Values estimated by a neural network for possibly hypothetical materials (not first-principles results)

SiB4O8 (Pmn21), Si and B on each other's sites, charge: 0 by ML-r2SCAN -> close anti-site pair energy 2.03 eV
Hf1 O12 Y6 (R-3, rhombohedral), paired Hf-on-Y and Y-on-Hf antisites, charge: 0 by ML-r2SCAN -> close anti-site pair energy 0.13 eV
GaAs (Pnma), Ga and As on each other's sites, charge: 0 by ML-r2SCAN -> close anti-site pair energy 1.82 eV
Pt1 Rh1 Si2 (P2$_{1}$/m, monoclinic), paired Rh-on-Pt and Pt-on-Rh antisites, charge: 0 by ML-r2SCAN -> close anti-site pair energy 0.24 eV
Y4ZnGe3 (Pmm2), Ge and Y on each other's sites, charge: 0 by ML-r2SCAN -> close anti-site pair energy 4.71 eV
Ca5 Mg1 O6 (C2/m, monoclinic), paired Ca-on-Mg and Mg-on-Ca antisites, charge: 0 by ML-r2SCAN -> close anti-site pair energy 0.03 eV
Ba6 Sc23 (Fm-3m, cubic), paired Ba-on-Sc and Sc-on-Ba antisites, charge: 0 by ML-r2SCAN -> close anti-site pair energy 0.96 eV
Cs2 F6 Mo1 (P-3m1, trigonal), paired Mo-on-Cs and Cs-on-Mo antisites, charge: 0 by ML-r2SCAN+U -> close anti-site pair energy 4.72 eV
lanthanum vanadate (I4$_{1}$/a, tetragonal), paired La-on-V and V-on-La antisites, charge: 0 by ML-r2SCAN -> close anti-site pair energy 5.52 eV
Ti4AlC3 (P63/mmc), Al and Ti on each other's sites, charge: 0 by ML-r2SCAN -> close anti-site pair energy 2.97 eV
magnesium orthogermanate (Fd-3m, cubic), paired Ge-on-Mg and Mg-on-Ge antisites, charge: 0 by ML-r2SCAN -> close anti-site pair energy 2.36 eV
As3 Be2 Sb1 Sn2 (C2, monoclinic), paired As-on-Sb and Sb-on-As antisites, charge: 0 by ML-r2SCAN+rVV10 -> close anti-site pair energy -0.08 eV
Ni2 Pb3 Si3 Sn4 (P-42m, tetragonal), paired Ni-on-Pb and Pb-on-Ni antisites, charge: 0 by ML-r2SCAN -> close anti-site pair energy 1.84 eV
Na3 Sb2 Sm1 (P-3m1, trigonal), paired Na-on-Sm and Sm-on-Na antisites, charge: 0 by ML-r2SCAN -> close anti-site pair energy 0.69 eV
LaIrSi-type BaPtAs, paired As-on-Pt and Pt-on-As antisites, charge: 0 by ML-r2SCAN+rVV10 -> close anti-site pair energy 1.96 eV
YMgGa (P-62m), Ga and Mg on each other's sites, charge: 0 by ML-r2SCAN -> close anti-site pair energy 1.17 eV
Ga3 Hf3 Rh1 (Pnma, orthorhombic), paired Rh-on-Ga and Ga-on-Rh antisites, charge: 0 by ML-r2SCAN -> close anti-site pair energy 0.99 eV
Ag1 Dy1 Pb1 (P6$_{3}$mc, hexagonal), paired Ag-on-Pb and Pb-on-Ag antisites, charge: 0 by ML-r2SCAN -> close anti-site pair energy 1.62 eV
Sb1 V2 (Pnma, orthorhombic), paired Sb-on-V and V-on-Sb antisites, charge: 0 by ML-r2SCAN -> close anti-site pair energy 3.17 eV
RbTiTaO5 (Pnma), Rb and Ti on each other's sites, charge: 0 by ML-r2SCAN -> close anti-site pair energy 4.36 eV
Ag1 Al1 Hg2 Te4 (I-42m, tetragonal), paired Al-on-Te and Te-on-Al antisites, charge: 0 by ML-r2SCAN+rVV10 -> close anti-site pair energy 3.18 eV
In1 Ru1 Zr4 (P-1, triclinic), paired In-on-Ru and Ru-on-In antisites, charge: 0 by ML-r2SCAN+U -> close anti-site pair energy 0.84 eV
Ba2 In1 O4 (I4/mmm, tetragonal), paired Ba-on-In and In-on-Ba antisites, charge: 0 by ML-r2SCAN -> close anti-site pair energy 3.19 eV
Gd2Ga7C4 (P6/mmm), C and Gd on each other's sites, charge: 0 by ML-r2SCAN -> close anti-site pair energy 6.59 eV